## RaSr2GaO4F (I4/mcm), (101) surface, from the bulk band edges
ML-HSE06 results
ionization potential: 6.20 eV

## (102) AgInSe2 surface (I-42d, #122), from the bulk band edges
ML-HSE06 results
ionization potential: 5.98 eV

## C14H10CuO4 (P21/c), (10-1) surface, from the bulk band edges
ML-r2SCAN results
ionization potential: 5.34 eV

## ZnF2 (P21/c), (100) surface, from the bulk band edges
ML-r2SCAN results
ionization potential: 9.01 eV

## (10-1) Ca2VHfO6 surface (P21/c, #14), from the bulk band edges
ML-r²SCAN+U results
ionization potential: 4.89 eV

## (041) RbCuCrF6 surface (C2, #5), from the bulk band edges
ML-r2SCAN results
ionization potential: 6.04 eV

## (011) Bi2Ti5Sn17O48 surface (P1, #1), from the bulk band edges
ML-r2SCAN results
ionization potential: 7.03 eV

## (110) Ni3WN4 surface (Pmn21, #31), from the bulk band edges
ML-r2SCAN results
ionization potential: 5.12 eV

## (010) BaScCuO3 surface (Cmcm, #63), from the bulk band edges
ML-r2SCAN results
ionization potential: 2.05 eV

## (0001) MgZn2P2 surface (P-3m1, #164), from the bulk band edges
ML-r2SCAN results
ionization potential: 4.42 eV

## (11-1) CuCrV4O12 surface (C2, #5), from the bulk band edges
ML-r²SCAN+U results
ionization potential: 6.46 eV

## (001) SnLuNaSe3 surface (Cmcm, #63), from the bulk band edges
ML-r2SCAN results
ionization potential: 4.75 eV

## CaZnCr(AsO4)2(O2) (P-1, #2), (001)-oriented surface, from the bulk band edges
ML-HSE06 results
ionization potential: 8.51 eV

## (211) Be8BCl3F16 surface (Imm2, #44), from the bulk band edges
ML-r2SCAN results
ionization potential: 8.47 eV

## Cu3SnO4 (C2/m), (001) surface, from the bulk band edges
ML-r2SCAN results
ionization potential: 5.15 eV

## MgBeS2 (I-42d), (101) surface, from the bulk band edges
ML-r2SCAN results
ionization potential: 6.67 eV

## (114) Cu6TaVSe8 surface (P-4m2, #115), from the bulk band edges
ML-r2SCAN results
ionization potential: 4.74 eV

## InNbO3 (R3m), (11-20) surface, from the bulk band edges
ML-HSE06 results
ionization potential: 4.96 eV

## (100) BaMoO4 surface (Pnma, #62), from the bulk band edges
ML-HSE06 results
ionization potential: 6.91 eV

## Mg2SiO4 (I-42m), (101) surface, from the bulk band edges
ML-r2SCAN results
ionization potential: 6.96 eV

## Ba8Sn4Ge7O30 (C2), (001) surface, from the bulk band edges
ML-HSE06 results
ionization potential: 6.40 eV

## (010) CuSr2(AsO4)2 surface (P21/c, #14), from the bulk band edges
ML-HSE06 results
ionization potential: 7.93 eV

## (001) Mg3As2 surface (P42/nmc, #137), from the bulk band edges
ML-r2SCAN results
ionization potential: 4.61 eV

## (-111) AcBO3 surface (P-1, #2), from the bulk band edges
ML-r2SCAN results
ionization potential: 6.00 eV